A fitted model's guesses for known or invented materials (not simulated directly):

ML-r2SCAN with HSE06 band edges predicts that a La dopant on a Ca site (La_Ca) in CaSi(BO3)2 [R-3] (remark: further charges may be stable) has an acceptor level (0/-) above E_v of 6.82 eV.

ML-DD-RSH-CAM gives a Li dopant on a Ca site (Li_Ca) in Ca2Bi2Se5 [P-3m1] (remark: further charges may be stable) an acceptor level (0/-) above E_v of 0.00 eV.

ML-HSE06 gives a Na-on-Si antisite (Na_Si) in Na4CdSi2Se6 [C2] (remark: further charges may be stable) an acceptor level (0/-) above E_v of 0.96 eV.

ML-HSE06 gives Ge on P's site in Sr3Ga2P4 [C2/c] (remark: further charges may be stable) an acceptor level (0/-) above E_v of 0.46 eV.

ML-HSE06 gives Fe on Ge's site in Ge3P4 [P-43m] (remark: further charges may be stable) an acceptor level (0/-) above E_v of 0.17 eV.

ML-HSE06 predicts that a F dopant on an O site (F_O) in Ba3Sb2O [Pbam] (remark: further charges may be stable) has an acceptor level (0/-) above E_v of 0.96 eV.

ML-r2SCAN with HSE06 band edges predicts that a La dopant on a Ge site (La_Ge) in orthorhombic CaGe2O5 (remark: further charges may be stable) has an acceptor level (0/-) above E_v of 1.63 eV.

ML-DD-RSH-CAM predicts that a Cu dopant on a Ca site (Cu_Ca) in ordered Ba0.8Ca0.2O [I4/m] (remark: further charges may be stable) has an acceptor level (0/-) above E_v of 3.33 eV.

ML-HSE06 gives a Si vacancy defect (Vac_Si) in Li2SiB3 [R-3m] (remark: further charges may be stable) an acceptor level (0/-) above E_v of 1.40 eV.

ML-DD-RSH-CAM gives Ta on W's site in WMoS4 [Amm2] (remark: further charges may be stable) an acceptor level (0/-) above E_v of 0.08 eV.

ML-r2SCAN with HSE06 band edges gives a Sb dopant on a Sn site (Sb_Sn) in In2SnO5 [Cmcm] (remark: further charges may be stable) an acceptor level (0/-) above E_v of 3.28 eV.

ML-DD-RSH-CAM gives a K dopant on a Ba site (K_Ba) in BaCa5Te6 [C2/m] (remark: further charges may be stable) an acceptor level (0/-) above E_v of 0.10 eV.

ML-r2SCAN with HSE06 band edges predicts that a N dopant on an O site (N_O) in BaMo4O8(PO4)2 [I-42m] (remark: further charges may be stable) has an acceptor level (0/-) above E_v of 1.92 eV.

ML-r2SCAN with HSE06 band edges predicts that a F vacancy defect (Vac_F) in LiAgF4 [C2/m] (remark: further charges may be stable) has an acceptor level (0/-) above E_v of 3.36 eV.

ML-HSE06 gives a Te vacancy defect (Vac_Te) in CdSc2Te4 [I-4] (remark: further charges may be stable) an acceptor level (0/-) above E_v of 1.74 eV.